Neural-network predictions for materials that may not exist.

When Ba(BH$_{2}$N$_{5}$)$_{2}$·4H$_{2}$O in P$\bar{1}$ is calculated with ML-r²SCAN+rVV10, the electron effective mass is 8 m_0.
We ran ML-r²SCAN+rVV10 on C4H8N12O6 in P21/c and found that its electron effective mass is 10 m_0.
When C17H16N2O4W in P-1 is calculated with ML-r²SCAN+rVV10, the electron effective mass is 8 m_0.
We ran ML-r²SCAN on BiYO$_{2}$Se in P3m1 and found that its electron effective mass is 0.5 m_0.
When BiCaO$_{2}$Cl in P2$_{1}$/m is calculated with ML-r²SCAN+rVV10, the electron effective mass is 0.9 m_0.
When Hf$_{7}$Sr$_{7}$Si$_{3}$P$_{6}$O$_{42}$ in P$\bar{1}$ is calculated with ML-r²SCAN, the electron effective mass is 3 m_0.
We ran ML-r²SCAN on NH$_{6}$CuSe$_{2}$O$_{6}$F in Pnma and found that its electron effective mass is 18 m_0.
When ThCo$_{2}$Ba$_{2}$Se$_{5}$ in C2/m is calculated with ML-r²SCAN+rVV10, the electron effective mass is 1.5 m_0.
We ran ML-r²SCAN on CdRbPO$_{4}$ in R3 and found that its electron effective mass is 0.5 m_0.
When TiSeS in P3m1 is calculated with ML-r²SCAN+rVV10, the electron effective mass is 0.8 m_0.
When PbBi$_{2}$CaCs$_{4}$F$_{14}$ in P1 is calculated with ML-r²SCAN, the electron effective mass is 1.5 m_0.
We ran ML-r²SCAN on Cs$_{3}$HSe$_{2}$O$_{8}$ in C2/m and found that its electron effective mass is 0.6 m_0.